Mg₆GaO₈ in No. 225 by ML-r2SCAN -> ratio of bulk to shear moduli (K/G) 1.6
Rb₃Mo₂Cl₉ in No. 194 by ML-r2SCAN+U+rVV10 -> magnetic moment 0.00 μB per atom
Sr₂YSO₆ in No. 14 by ML-r2SCAN -> highest plasma frequency ω_p in any direction 1.8 eV
ZnFe₂RhF₁₂ in No. 149 by ML-r2SCAN+U shifted to the HSE06 gap -> optical absorption coefficient for vertical transitions at a wavelength of 589 nm 0 per μm